Estimated by a model fitted to DFT

Task: estimate the ML-predicted r²SCAN+rVV10 result for I-42d CaGeN2(110) on P21/c La2SiO5(100).
Answer: work of separation per unit area 1.37 J/m²

Task: estimate the ML-predicted r²SCAN+rVV10 result for a Hf(0001) coating on Sn-terminated CaSnO₃(010) (remark: this method failed a lab check: a work of adhesion's change between two substrates).
Answer: interface separation energy 4.96 J/m²

Task: estimate the ML-predicted r²SCAN+rVV10 result for the NbGa₃(101)/BaCl₂(001) interface (remark: this method failed a lab check: work of separation).
Answer: work of separation per unit area 0.54 J/m²

Task: estimate the ML-predicted r²SCAN+rVV10 result for Fd-3m Ge(111) on I-42d AgInS2(110).
Answer: work of separation per unit area 1.14 J/m²

Task: estimate the ML-predicted r²SCAN+rVV10 result for Pm-3m HoRh(111) on R-3m Ba3P2O8(0001) (remark: this method failed a lab check: work of separation).
Answer: work of separation per unit area 0.89 J/m²

Q: What does ML-predicted r²SCAN+rVV10 give for the ZrSiS(001)/MgTe₂(100) interface (remark: this method failed a lab check: work of separation)?
A: The work of separation per unit area is 0.33 J/m².

Task: estimate the ML-predicted r²SCAN+rVV10 result for a Pd(001) coating on TaSi₂(0001) (remark: this method has passed no lab check, and failed one on pairs that react).
Answer: interface separation energy 4.62 J/m²

Q: What does ML-predicted r²SCAN+rVV10 give for a CuAu(101) coating on Sr₂TiO₄(001) (remark: this method failed a lab check: a work of adhesion's change between two substrates)?
A: The interface separation energy is 0.89 J/m².